Surrogate-model predictions

1. Nb₅Te₄(110) (I4/m) on top of Hf₂Ge(211) (I4/mcm): surrogate r²SCAN+rVV10 W_sep 1.67 J/m2
2. WB₂(0001) (P6₃/mmc) on top of Ti₃InN(111) (Pm3̄m): surrogate r²SCAN+rVV10 W_sep 5.64 J/m2
3. YB₁₂(110) (Fm3̄m) on top of Ba₃SiO₅(112) (I4/mcm): surrogate r²SCAN+rVV10 (remark: this method failed a lab check: work of separation) W_sep 1.33 J/m2
4. Nb₄N₅(001) (I4/m) on top of LiPb(101̄1) (R3̄m): surrogate r²SCAN+rVV10 W_sep 1.67 J/m2
5. Zr(0001) (P6₃/mmc) on top of Ca₃WO₆(001) (P2₁/c): surrogate r²SCAN+rVV10 (remark: this method failed a lab check: work of separation) W_sep 2.31 J/m2
6. Pb(001) bonded to spinel-structured ZnGa₂O₄(001): surrogate r²SCAN+rVV10 (remark: this method failed a lab check: a work of adhesion's change between two substrates) W_sep 0.73 J/m2
7. V₃B₂(201) (P4/mbm) on top of AuSn(101̄0) (P6₃/mmc): surrogate r²SCAN+rVV10 W_sep 2.58 J/m2
8. NbGe₂(101̄0) (P6₂22) on top of Zr₂Ni(211) (I4/mcm): surrogate r²SCAN+rVV10 W_sep 3.76 J/m2
9. Co₂FeAl(100) (Fm3̄m) on top of KDyS₂(0001) (R3̄m): surrogate r²SCAN+rVV10 (remark: this method failed a lab check: work of separation) W_sep 0.33 J/m2
10. SrS(100) (Fm3̄m) on top of Cu₂HgSiTe₄(001) (I4̄2m): surrogate r²SCAN+rVV10 W_sep 0.64 J/m2
11. Fm-3m TiC(100) on P63/mmc SrAgP(10-12): surrogate r²SCAN+rVV10 (remark: this method failed a lab check: work of separation) W_sep 1.38 J/m2
12. SrRuO₃(100) (Pnma) on top of LaAlO₃(112̄0) (R3̄c): surrogate r²SCAN+rVV10 (remark: this method failed a lab check: work of separation) W_sep 3.88 J/m2
13. Y₂GeO₅(201̄) (C2/c) on top of BeF₂(011̄1) (P3₁21): surrogate r²SCAN+rVV10 W_sep 1.81 J/m2
14. NiTe₂(0001) (P3̄m1) on top of WC(101̄0) (P6̄m2): surrogate r²SCAN+rVV10 W_sep 1.03 J/m2
15. P4/nmm BiOI(001) on Pnnm In4Se3(100): surrogate r²SCAN+rVV10 W_sep 0.32 J/m2
16. WB₂(101̄2) (P6₃/mmc) on top of Cs(111) (Im3̄m): surrogate r²SCAN+rVV10 W_sep 1.03 J/m2